# Output of a DFT surrogate for possibly hypothetical materials (not calculations)

Crystal, Symmetry, Case, Theory, Remark, Result
hexagonal CoTiW₂S₆, P6₃, -, ML-r2SCAN+rVV10, -, predicted band gap 0.00 eV
orthorhombic TaPO₅, C222₁, -, ML-DD-RSH-CAM with spin-orbit coupling, -, predicted band gap 6.55 eV
amorphous SiO₂/HfO₂ stack with an oxide layer whose cations are 75% uranium and 25% lanthanum, -, -, ML-r2SCAN, a learned potential made the glass; this method failed a lab check; the HfO2 is largely crystalline, threshold shift -0.266 V
cubic SrF₂(110)/hexagonal MoSe₂(0001) heterojunction, -, -, ML-r2SCAN+rVV10 with HSE06 band edges, -, valence offset (film less substrate) -3.46 eV
tetragonal ordered AlSb₀.₅As₀.₅, P4̄m2, "point defect Se_Sb, optimal growth conditions for forming the defect", ML-r2SCAN+rVV10 with HSE06 band edges, further charges may be stable, formation energy with Fermi level in mid gap 0.40 eV
monoclinic BiIn₂O₃Br₃(010), P2/c, -, ML-r2SCAN+rVV10, -, ionization energy 7.32 eV
cubic InAs(110)/trigonal CaCd₂Sb₂(0001) heterojunction, -, -, ML-r2SCAN+rVV10 with HSE06 band edges, -, valence offset (film less substrate) -0.56 eV
orthorhombic cadmium tin phosphide, Pna2₁, "migration of the Cd interstitial, ion charge: 2, path: the easiest", ML-HSE06 on a learned potential's paths, -, migration barrier 0.35 eV
tetragonal Zn₃BeSe₄, I4̄2m, "migration of the Se interstitial, path: the easiest", ML-r2SCAN on a learned potential's paths, -, migration barrier 0.23 eV
amorphous Si83Ta17 oxynitride with 35% N, -, -, ML-r2SCAN, a learned potential made the glass, predicted gap with tail states 2.37 eV
cubic cadmium peroxide(100), Pa3̄, -, ML-r2SCAN, -, adsorption energy of O by r2SCAN 2.74 eV
monoclinic Rb₂Li₂TeCl₂O₁₁, C2/c, point defect Hᵢ, "an ML model of the study of a defect (r2SCAN, against HSE06's band edges)", further charges may be stable, "defect's formation energy in mid-gap, under the growth that favours it 0.95 eV"
tetragonal CsAuCl₃(112) on top of cubic Lu₂O₃(100), -, -, ML-r2SCAN+rVV10, this method failed a lab check, work of separation 1.01 J/m²
monoclinic neodymium sulfate, C2/c, -, ML-r2SCAN, -, formation energy -2.29 eV/atom
monoclinic CaAl₃SiN₅(101̄), P2₁, -, ML-r2SCAN, -, ionization energy 4.38 eV
monoclinic Ag₃InI₆, P2₁, -, ML-r2SCAN+rVV10, -, mean electron effective mass 0.40 m_e
VN(100)/monolayer BiOI contact, -, -, ML-r2SCAN+rVV10 with HSE06 band edges, this method failed a lab check, electron barrier -0.51 eV
trigonal LuAu₃O₆, P3̄m1, -, ML-r2SCAN, -, electronic permittivity by r2SCAN 5.85
amorphous Si₇₇As₂₃, -, -, ML-r2SCAN+D3, a learned potential made the glass, formation energy -0.39 eV/atom
Ca₂N/monolayer SnSe₂ contact, -, -, ML-r2SCAN+rVV10, -, unrelaxed work of separation 2.68 J/m²
B2Cl4, Pbca, -, ML-r2SCAN+rVV10, -, hole mass 4.4 m_e
amorphous Ge₆₉Te₁₇As₁₄, -, -, ML-r2SCAN+rVV10, a learned potential made the glass, formation energy 0.15 eV/atom
MnIr2Sn7, I4/mmm, (101) surface, ML-r2SCAN, -, work function 4.27 eV
ZnAlCrS4, Imma, -, ML-r2SCAN, without LO-TO splitting, highest zone-center phonon frequency 420 cm-1